We used a machine-learned model to estimate what the named method would give for every value below; these are not calculations or measurements. Some random noise has been added.

For the complex binding energy for neutral defects (positive means attraction) of Bi on O's site next to Se on O's site in rutile TiO2 (P42/mnm), estimated HSE06 yields 1.56 eV.
The estimated r2SCAN+rVV10 data give the work of separation (relaxed separated slabs minus the joined interface, per unit area, with the impurity on its preferred side) for an overlayer of Mg(0001) on Ti-terminated 211 MAX-type Ti2AlN(0001) with 5.0 hydrogen atoms per square nanometre at the buried interface (remark: this method has passed no lab check, and failed one on pairs that react) as 2.1 J m-2.
Estimated HSE06 | the (Na_Si + C_Si) complex in diamond cubic Si (Fd3̄m) | binding energy (positive if they attract) (between neutral defects) | 1.3 eV
What does estimated HSE06 give for the complex binding energy (positive = bound) for neutral pair from neutral constituents of the Mo–Cl complex (Mo_Ga–Cl_As) in CuAu-I ordered In0.5Ga0.5As (long-range-ordered alloy)? 0.2 eV.
For interstitial lithium placed at the Zr3In-on-Si(001) interface (remark: an idealized interface), the interfacial dopant segregation energy expected from estimated r2SCAN is -0.9 eV.
In the estimated HSE06 description of the complex formed when interstitial hydrogen joins the vacancy-centred Se3V cluster in Si, the trap binding energy (last interstitial only, all species neutral, positive if trapped) is about 2.82 eV.
Checked the estimated HSE06 binding energy for neutral pair from neutral constituents (positive means attraction) for a complex of an interstitial Ta atom and a B substitutional in Si (silicon) and got about 1.89 eV.
If you need the relaxed work of separation (impurity left on the energetically preferred surface) for an interface holding hydrogen at a coverage of 0.50 ML between AgMg(110) and fluorite-type CoSi2(111) (remark: not checked against measurements), estimated r2SCAN gives about 1.2 J m-2.
The table lists the estimated r2SCAN bulk-to-interface segregation energy for VN on Si(111) with substitutional nitrogen on the Si site at the interface (remark: an idealized interface) as about -1.84 eV.
Question: For CoAl(110)/Hf-terminated aluminium diboride-type HfB2(0001) with 9.4 atoms/nm² of boron between film and substrate (remark: this method has passed no lab check, and failed one on pairs that react), what is the relaxed separation energy per unit area in estimated r2SCAN+rVV10? Answer: 4.3 J m-2.
For Mo(110) bonded to antifluorite-type Na2O(111) with 3.8 chromium atoms per square nanometre in between (remark: this method failed a lab check: a work of adhesion's change between two substrates), the relaxed separation energy per unit area at the estimated r2SCAN+rVV10 level of theory is 1.6 J m-2.
For the minimum segregation energy (interface minus semiconductor interior, at the most favourable site) of an interstitial carbon atom at the junction of amorphous AlO1.29N0.14 and Si(001) (remark: an idealized interface; a learned potential made the glass), estimated r2SCAN yields -0.3 eV.
In estimated HSE06, the binding energy (positive if they attract) (between neutral defects) associated with the C-Cu pair (C_Si–Cu_i) in zinc-blende Si0.5Ge0.5 (F-43m, cubic, atomically ordered alloy) is 0.2 eV.
The value we adopt for the estimated HSE06 pairing energy (neutral defects, > 0 is attractive) of a vacancy of N next to Au on Si's site in beta-Si3N4 (P63/m) is about 6.33 eV.
The table lists the estimated HSE06 association energy for neutral pair from neutral constituents (> 0 is attractive) for the Sn-Sc pair (SnZn–ScZn) in cubic ZnTe as about 0.9 eV.
